Machine-learning estimates, not calculations

Within estimated r2SCAN+rVV10, the Ba3SiO5(112)/Ta3N5(001) interface is found to have a W_sep of 1.34 J/m2.

Within estimated r2SCAN+rVV10, the Ni3Se2(10-11)/BaZrO3(100) interface (remark: this method failed a lab check: work of separation) is found to have a W_sep of 0.95 J/m2.

the Pd5B2(100)/hexagonal GaN(11-20) interface was studied in estimated r2SCAN+rVV10 (remark: this method failed a lab check: work of separation), where its W_sep equals 2.18 J/m2.

the Cu3Al(001)/ZnSnF6(01-12) interface was studied in estimated r2SCAN+rVV10 (remark: this method failed a lab check: work of separation), where its W_sep equals 0.65 J/m2.

Within estimated r2SCAN+rVV10, the BaHfN2(001)/Ag2ZnSiS4(010) interface is found to have a W_sep of 0.85 J/m2.

the InP(110)/BeS(110) interface was studied in estimated r2SCAN+rVV10, where its W_sep equals 0.29 J/m2.

the MnSb(10-10)/CuMnAs(001) interface was studied in estimated r2SCAN+rVV10, where its W_sep equals 2.11 J/m2.

Within estimated r2SCAN+rVV10, Pm-3m LaPb3(111) on Cmcm Zr3AlN(001) is found to have a W_sep of 2.2 J/m2.

Within estimated r2SCAN+rVV10, the KTaO3(110)/orthorhombic SrZrO3(001) interface is found to have a W_sep of 3 J/m2.

the Os(10-10)/Mg3NF3(100) interface was studied in estimated r2SCAN+rVV10 (remark: this method failed a lab check: work of separation), where its W_sep equals 2.03 J/m2.

the Cr(110)–rutile-structured MgF2(100) interface was studied in estimated r2SCAN+rVV10 (remark: this method failed a lab check: a work of adhesion's change between two substrates), where its W_sep equals 0.59 J/m2.

the Sr2NBr(10-14)/Na2Te(111) interface was studied in estimated r2SCAN+rVV10, where its W_sep equals 0.55 J/m2.

P-3m1 TiTe2(0001) on Pnma Ru2Si(001) was studied in estimated r2SCAN+rVV10, where its W_sep equals 1.27 J/m2.

Pm-3m TbZn(100) on Pm-3m NdZn(111) was studied in estimated r2SCAN+rVV10, where its W_sep equals 2.83 J/m2.

the Zn(0001)/tetragonal ZrO2(100) interface was studied in estimated r2SCAN+rVV10 (remark: this method failed a lab check: work of separation), where its W_sep equals 0.84 J/m2.

the TiRu(100)/TiIr3(100) interface was studied in estimated r2SCAN+rVV10, where its W_sep equals 6.06 J/m2.

the SiTe2(0001)/Ti3Al(0001) interface was studied in estimated r2SCAN+rVV10, where its W_sep equals 2.51 J/m2.

Within estimated r2SCAN+rVV10, the Li3P(10-10)/Y3TaO7(110) interface is found to have a W_sep of 1 J/m2.

Within estimated r2SCAN+rVV10, the Ir2P(111)/CsS(010) interface (remark: this method failed a lab check: work of separation) is found to have a W_sep of 1.01 J/m2.

Within estimated r2SCAN+rVV10, the Nb(110)–Ga2O3(010) (β-gallia type) interface (remark: this method failed a lab check: a work of adhesion's change between two substrates) is found to have a W_sep of 3.37 J/m2.

Within estimated r2SCAN+rVV10, the SrNbO3(010)/NaCl(110) interface (remark: this method failed a lab check: work of separation) is found to have a W_sep of 0.81 J/m2.

Within estimated r2SCAN+rVV10, the Ca(001)–rock salt-structured HfN(110) interface (remark: this method has passed no lab check, and failed one on pairs that react) is found to have a W_sep of 2.49 J/m2.

Within estimated r2SCAN+rVV10, the Ag(111)/Cu2SiS3(010) interface (remark: this method failed a lab check: work of separation) is found to have a W_sep of 1 J/m2.

the LiPb(01-12)/SiSe2(010) interface was studied in estimated r2SCAN+rVV10 (remark: this method failed a lab check: work of separation), where its W_sep equals 0.31 J/m2.